Output of a DFT surrogate for materials that may not exist.

With ML-r2SCAN, we obtain for the (001) surface of SnCuSi2 (space group P4/nmm) a work function of 4.46 eV.